Machine-learning estimates, not calculations

* β-Si3N4, Ga atom at an interstitial site, q = -1: ML-r2SCAN rate-limiting migration barrier 0.22 eV
* TaC, In_C + V_C complex, rock-salt: ML-r2SCAN activation energy for migration 4.81 eV
* silicon, As_Si substitutional defect immediately neighbouring the Cr_i defect: ML-estimated HSE06 binding energy with the Fermi level at the valence band's top -0.41 eV
* zinc-blende CdTe, Ti_Cd substitutional defect and Sc substituting for Cd on neighbouring sites: ML-predicted HSE06 binding energy when E_F lies at the valence band's top -0.49 eV
* anatase TiO2, substitutional Li on the Ti site in the first coordination shell of a vacancy left by a missing O atom: surrogate HSE06 fixed-charge binding energy (q = +2) 0.59 eV
* GeO2, interstitial Pd atom [+2], rutile: surrogate r2SCAN energy barrier for diffusion (excluding formation) 1.03 eV
* C [Fd-3m], complex of Be at a C site and an O_i interstitial: surrogate HSE06 pair binding energy (Be_C(-1) + O_i(0) → Be_C–O_i(-1)) 2.35 eV
* HfZrO4 [Pc], Be-on-Hf substitution immediately neighbouring the F-on-O substitution, an ordered alloy: ML-estimated HSE06 (remark: shallow levels aren't counted) -1/-3 transition level relative to the CBM (downward) 0.05 eV